{"formula": "C₁₀H₁₄Cl₄CoP₄", "sg": "No. 15", "case": "neutral P monovacancy, phosphorus chemical potential at its upper limit", "xc": "ML-r2SCAN+rVV10", "formation energy E_f [eV]": 2.4}
{"formula": "Cs2Sr2Te3", "sg": "R-3m", "xc": "ML-r2SCAN meta-GGA", "static ε_r": 9}